A fitted model's guesses for known or invented materials (not first-principles results)

* Sc2Nb6Sn5O25 (P1): ML-r²SCAN electron effective mass m* 3.3 mₑ
* Sc (P6_3/mmc), dilute-limit Ni incorporation: ML-r²SCAN dissolution energy from the elemental solute 0.14 eV
* SrErCu4Ge4 (I4/mmm): ML-r²SCAN elastic shear modulus 52 GPa
* TaTeF (R-3m): ML-r²SCAN+rVV10 mh* 1.71 mₑ
* ordered CdSn0.5Si0.5As2 (I-4), Ni_Si center: an ML model of the study of a defect (r²SCAN+rVV10, against HSE06's band edges) (remark: further charges may be stable) defect formation energy E_f (EF at midgap, most favorable chemical potentials) 1.77 eV
* Sc6Pd5Sn (Cmmm): ML-r²SCAN formation energy per atom -0.84 eV/atom
* MgO2 (P-3m1), neutral V_O center, O-rich: ML-r²SCAN E_f 0.54 eV
* I4/mmm ZrAl3(001) on R-3m NaYS2(10-14): ML-r²SCAN+rVV10 with HSE06 band edges (remark: this method failed a lab check) Schottky barrier Φn 0.62 eV
* fcc Pt, dilute-limit Ge incorporation: ML-r²SCAN dissolution energy from the elemental solute -0.72 eV
* MgB2C2 (Ibam): ML-r²SCAN optical dielectric constant 8.5
* TlAl(FeO3)2 (C2): ML-r²SCAN+rVV10 compression modulus 168 GPa
* film of Cr(110) on Hf-terminated HfB2(0001) (aluminium diboride type): ML-r²SCAN+rVV10 (remark: this method failed a lab check) work of separation (WoS) 4.56 J m⁻²
* SrAgScSe3 (P2_1/m), V_Sr center, in the growth environment that most promotes this defect: ML-r²SCAN+rVV10 with HSE06 band edges (remark: further charges may be stable) E_form (EF at midgap) 0.16 eV
* Mn2(UO3)3 (P2_12_12_1): ML-HSE predicted energy band gap 2.71 eV
* LaSF(001)/cubic C(100): ML-r²SCAN+rVV10 with HSE06 band edges valence band offset ΔEv (positive if lower in C) -1.37 eV
* HfN contact on H-terminated diamond(100): ML-r²SCAN with HSE06 band edges (remark: this method failed a lab check) Schottky barrier Φn 4.39 eV
* InAs/AlAs0.6875P0.3125 interface, pseudomorphic on GaAs(110): ML-HSE06 + spin-orbit coupling (remark: this method failed a lab check) conduction band offset ΔEc (positive if lower in InAs) 0.64 eV
* La6Eu6Al5Zn5 (Pmmm), (110) face: an ML model of the study of adsorption in HSE06 (starting from r²SCAN's structures) HSE06 adsorption energy of Cl -2.77 eV
* Pb3Co gate on amorphous HfSiO4: ML-r²SCAN (remark: a learned potential made the glass) unrelaxed work of separation 0.16 J m⁻²
* F-43m ZnS(110) on P-43m Cu3NbS4(100): ML-r²SCAN+rVV10 (remark: this method failed a lab check) work of interfacial separation 0.62 J m⁻²
* BaAg5(11-21) on TiN(100): ML-r²SCAN+rVV10 (remark: this method failed a lab check) work of interfacial separation 1.11 J m⁻²
* bilayer Ca2CuO2Br2: ML-r²SCAN+rVV10 (remark: this method failed a lab check) interlayer separation energy 0.274 J m⁻²
* ZrZnFe2P2Ru (P-3m1), (0001) surface: ML-r²SCAN surface energy 1.25 J m⁻²
* Rb2Mg3Al6Te13 (P6_3mc): ML-HSE predicted energy band gap 2.07 eV